Values estimated by a neural network:

Rb2SeCl6 [Fm-3m, cubic] by ML-r2SCAN+rVV10 → E_form -1.43 eV per atom
Zr3Au2N2 [R-3m, rhombohedral] by ML-r²SCAN → E_form -1.28 eV per atom
GeO [P213] by ML-r²SCAN → E_form -1.13 eV per atom
Y3BO6 [P21/c, monoclinic] by ML-r2SCAN+rVV10 → E_form -3.64 eV per atom
Pt5Zn2Sn [Pbam, orthorhombic] by ML-r²SCAN → E_form -0.49 eV per atom
Sr5Mg2Sn3Se10 [R-3c, rhombohedral] by ML-r2SCAN+rVV10 → E_form -1.59 eV per atom
ZrSc2PF14 [P-4, tetragonal] by ML-r²SCAN → E_form -3.68 eV per atom
KAg3Si [P4/nmm, tetragonal] by ML-r²SCAN → E_form 0.02 eV per atom